ML-r2SCAN+rVV10 gives C2/c NdNbO4(22-1) on Fm-3m HfO2(111) (remark: this method failed a lab check) an interfacial work of separation of 2.21 J/m².

ML-r2SCAN+rVV10 gives Fm-3m Co(110) on P63mc GaN(10-10) (remark: this method failed a lab check) an interfacial work of separation of 2.57 J/m².

ML-r2SCAN+rVV10 gives Fm-3m Na2Te(111) on F-43m GaSb(111)B, fit 2 (remark: this method failed a lab check) an interfacial work of separation of 0.57 J/m².

ML-r2SCAN+rVV10 gives tetragonal TiAlN2(001) [rock salt (100)] on cubic InP(111)B (remark: this method failed a lab check) an interfacial work of separation of 1.75 J/m².

ML-r2SCAN+rVV10 predicts that hexagonal TaSi2(0001) on cubic TiRe(110) (remark: this method failed a lab check) has an interfacial work of separation of 5.30 J/m².

ML-r2SCAN+rVV10 predicts that tetragonal ZrO2(001) on tetragonal BaTiO3(110) (remark: this method failed a lab check) has an interfacial work of separation of 1.84 J/m².

ML-r2SCAN+rVV10 gives orthorhombic PtGe(001) on hexagonal InGaO3(0001) (remark: this method failed a lab check) an interfacial work of separation of 1.28 J/m².

ML-r2SCAN+rVV10 gives TaN(10-10) [P-6m2] on cubic CdTe(110), coincidence cell 2 (remark: this method failed a lab check) an interfacial work of separation of 0.34 J/m².